Approximate values from a learned model.

Sc6Sb5Se in C2/m by ML-r2SCAN+rVV10 → interband ε2 (0.75 eV) 4.9
tetragonal germanium disulfide (110) covered by cubic thallium hexachloroplatinate (110) by ML-r2SCAN+rVV10 → shortest distance across 2.9 Å
C$_{4}$H$_{10}$ClF$_{2}$Ta in P2$_{1}$/c, no. 14 by ML-r2SCAN+rVV10 shifted to the HSE06 gap → efficiency of an ideal solar cell 0.5 μm thick by direct absorption 0 %
MoMgO$_{4}$ (0 0 1) surface in Cmcm, no. 63, from the bulk band edges by ML-HSE → electron affinity 3.3 eV
Al$_{3}$Ba$_{3}$N$_{5}$ in C2/c, no. 15 by ML-r2SCAN+rVV10 → net magnetic moment 0.00 μB per atom
BaMg2Ca3 in P4/mmm by ML-r²SCAN → width of hyperbolic range 0.00 eV
LaBaF$_{5}$ in C2/c, no. 15 by ML-r²SCAN → distance to the next conduction band 0.0 eV
AuZn$_{4}$Sc$_{5}$ in P4/mmm, no. 123 by ML-r²SCAN → permittivity at 633 nm (ε2) 15